To the reader: each result here is what a machine-learned model estimates the named functional would give, not a calculation or measurement. Some random noise has been added.

For reference, the ML-estimated r2SCAN+rVV10 interfacial work of separation (both surfaces relaxed, impurity retained by the one that binds it more strongly) for spinel-type ZnAl2O4(001) coated with Ni(111), with an amount of O equivalent to 1/2 ML at the boundary (remark: this method failed a lab check: a work of adhesion's change between two substrates) is about 1.3 J/m².
Using ML-estimated HSE06, we find that the neutral-state binding energy for a single B atom replacing Ge and B at a site normally held by Si in adjacent positions in the SiGe, ordered as zinc blende (the real alloy is random) lattice is -0.4 eV.
Within the ML-estimated HSE06 approximation, the binding energy for the W_i defect and Si at a site normally held by O side by side in α-Al2O3 (remark: all defects neutral) takes the value 5.9 eV.
Checked the ML-estimated HSE06 pair binding energy (energy of the isolated neutral defects minus that of the neutral pair) for Ta occupying one Ga site with a single Si atom replacing Ga as its nearest neighbour in zinc-blende GaP and got about 0.4 eV.
For the As-on-Sn substitution as a nearest neighbour of an interstitial Na atom in SnO (P4/nmm) (remark: all defects neutral), the pair binding energy at the ML-estimated HSE06 level of theory is 0.6 eV.
Using ML-estimated HSE06, we find that the binding energy (energy released when two neutral defects form a neutral pair) for an adsorbed C atom with P occupying one S site as its nearest neighbour in monolayer WS2 is 0.83 eV.
The value we adopt for the ML-estimated r2SCAN best-site segregation energy of one Mg atom in place of a host Si atom where Ag meets SiGe(001) (remark: an idealized interface) is about -1.6 eV.
In this work, the bulk-to-interface transfer energy (dopant energy at the best interface site minus that in the semiconductor) for vanadium at an interstitial site at the interface that Ge(001) forms with LaS (relaxed from COD 1539531) (remark: an idealized interface) at the ML-estimated r2SCAN level is -1.2 eV.
Density functional theory with ML-estimated HSE06 puts the binding energy (energy released when two neutral defects form a neutral pair) for one Ag atom in an interstitial position as a nearest neighbour of a single C atom replacing O in polar orthorhombic HfO2 at 3.90 eV.
In the case of the Ta_i defect at the boundary between Si(001) and a film of amorphous Al2Ti2O7 (remark: an idealized interface; a learned potential made the glass), the segregation energy per atom (most stable interface position minus a position inside the semiconductor) from ML-estimated r2SCAN is 0.0 eV.
